At the ML-r2SCAN level, As1 Cl4 H4 In1 in I41/a shows a bandgap (r2SCAN, SOC not included) of 4.37 eV.

According to ML-r2SCAN, K1 O1 Se1 Y1 in R3m has a bandgap (r2SCAN, SOC not included) of 2.95 eV.

At the ML-r2SCAN level, Ge1 O5 W1 in Cc shows a bandgap (r2SCAN, SOC not included) of 3.13 eV.

According to ML-r2SCAN, Ag1 S4 Ta1 in P1 has a bandgap (r2SCAN, SOC not included) of 0.83 eV.

At the ML-r2SCAN level, C20H14Br2 in P21/c shows a bandgap (r2SCAN, SOC not included) of 2.43 eV.

According to ML-r2SCAN, Br2 F2 Fr2 Hg1 in I4/mmm has a bandgap (r2SCAN, SOC not included) of 2.49 eV.

According to ML-r2SCAN, As1 Mg1 N1 Sr2 in Imma has a bandgap (r2SCAN, SOC not included) of 0.79 eV.

At the ML-r2SCAN level, Br9 Nb3 Tl2 in C2/m shows a bandgap (r2SCAN, SOC not included) of 0.98 eV.

According to ML-r2SCAN, F6 K2 Rh1 Tl1 in Fm-3m has a bandgap (r2SCAN, SOC not included) of 2.51 eV.

According to ML-r2SCAN, RbAsSe4 in C2/c has a bandgap (r2SCAN, SOC not included) of 1.18 eV.

At the ML-r2SCAN level, Cs3 F7 Si1 in P4/mbm shows a bandgap (r2SCAN, SOC not included) of 6.64 eV.

At the ML-r2SCAN level, Ba1 F1 H2 Rb1 in P4/mmm shows a bandgap (r2SCAN, SOC not included) of 2.60 eV.